compound & symmetry & system & method & remark & result \\
\hline
crystalline AuNbN$_2$/amorphous ZrO$_2$ interface, interfacial oxygen 2 nm⁻² & - & - & ML-r2SCAN meta-GGA & a learned potential made the glass & unrelaxed W$_{sep}$ 3.2 J m-2 \\
FrPt$_9$NiSiAs$_2$ & Amm2 & - & ML-r2SCAN meta-GGA & - & electrical resistivity at 300 K 41 μΩ cm \\
Ca$_4$Sb$_4$IrO$_{17}$ & P-1 & - & ML-HSEsol & - & estimated band gap 2.1 eV \\
Ni(111) on TiO2-ended SrTiO3(001) (cubic perovskite structure) & - & - & ML-r²SCAN+rVV10 with HSE06 band edges & - & barrier height Φ$_{Bn}$ 0.4 eV \\
Ir in contact with AlGaAs$_2$(110) & - & - & ML-r2SCAN meta-GGA & - & energy per unit interface area 0.8 J m-2 \\
LiGa4P3Te2 & I-4m2 & (001) surface & ML-r²SCAN+rVV10 & - & IP 3.1 eV \\
LuTiNi$_2$O$_7$ & Cmm2 & - & ML-r2SCAN meta-GGA & - & shear modulus μ 90 GPa \\
alpha-Na$_3$AlF$_6$ & - & - & ML-r2SCAN meta-GGA & - & isotopically pure average lattice thermal conductivity at 300 K (r2SCAN, BTE) 1.5 W m-1 K-1 \\
MgCN2 & P63/mmc & S on N's site & ML-r²SCAN with HSE06 band edges & further charges may be stable & (+/0) level relative to the valence band maximum 2.7 eV \\
LiIn$_4$Ni$_3$Te$_5$Mo$_2$ & P2$_1$/c & - & ML-r²SCAN+rVV10 & - & estimated band gap 0.0 eV \\
Sc$_3$RuC$_4$ in contact with 4H-SiC(000-1) & - & - & ML-r2SCAN meta-GGA & - & energy per unit interface area 1.5 J m-2 \\
interface between Pb(001) and SiO$_2$(0001) (quartz type) & - & - & ML-r²SCAN+rVV10 & this method failed a lab check & work of separation 0.2 J m-2 \\
CuGaS$_2$(110) with a PdAs$_2$(100) overlayer & - & - & ML-r²SCAN+rVV10 with HSE06 band edges & this method failed a lab check & barrier height Φ$_{Bn}$ 1.3 eV \\
Ce$_3$CuS$_2$ & Pmma & (100) surface & ML-r2SCAN meta-GGA & - & workfunction 2.7 eV \\
amorphous Si$_{0.52}$Al$_{0.48}$O$_{1.76}$ & - & - & ML-r2SCAN meta-GGA & a learned potential made the glass & ε$_s$ 5.5 \\
CsNaCa$_6$Ge$_2$As$_2$ & P2/m & (001) surface & ML-r2SCAN meta-GGA & - & surface energy 0.2 J m-2 \\